Output of a DFT surrogate for possibly hypothetical materials (not calculations).

Si₀.₇₆Sc₀.₂₄O₁.₆₁₁N₀.₁₇₉ glass by ML-r²SCAN (remark: a learned potential made the glass) → energy of formation per atom -2.86 eV atom⁻¹
Si₀.₆₂Mg₀.₃₂Y₀.₀₆O₀.₈₄₂N₀.₅₃₈ glass by ML-r²SCAN (remark: a learned potential made the glass) → energy of formation per atom -2.20 eV atom⁻¹
amorphous Si87Ti7Ta6 oxynitride with 9% N by ML-r²SCAN (remark: a learned potential made the glass) → energy of formation per atom -2.72 eV atom⁻¹
amorphous Ge33Ga15S37Se15 by ML-r²SCAN+D3 (remark: a learned potential made the glass) → energy of formation per atom -0.31 eV atom⁻¹
Ga₃₈As₇Sb₁₃Se₅S₃₇ glass by ML-r²SCAN+D3 (remark: a learned potential made the glass) → energy of formation per atom -0.47 eV atom⁻¹
Al₂₃Sb₂₃Te₄₂Se₁₂ glass by ML-r²SCAN+D3 (remark: a learned potential made the glass) → energy of formation per atom -0.31 eV atom⁻¹
Si₀.₆₃Ta₀.₂₆Y₀.₁₁O₁.₈₉₄N₀.₁₂₁ glass by ML-r²SCAN (remark: a learned potential made the glass) → energy of formation per atom -2.87 eV atom⁻¹
(La₂O₃)₀.₅₅₆(SiO₂)₀.₂₉₁(Al₂O₃)₀.₁₅₄ glass by ML-r²SCAN (remark: a learned potential made the glass) → energy of formation per atom -3.47 eV atom⁻¹
As₉Sb₁₃Te₁₀Se₆₈ glass by ML-r²SCAN+D3 (remark: a learned potential made the glass) → energy of formation per atom 0.00 eV atom⁻¹
Ge₁₈As₁₆Te₆₆ glass by ML-r²SCAN+D3 (remark: a learned potential made the glass) → energy of formation per atom 0.09 eV atom⁻¹
amorphous As49Mg22Y21Ti8 oxide by ML-r²SCAN (remark: a learned potential made the glass) → energy of formation per atom -2.65 eV atom⁻¹
amorphous As50Ge19S21Te10 by ML-r²SCAN+D3 (remark: a learned potential made the glass) → energy of formation per atom 0.02 eV atom⁻¹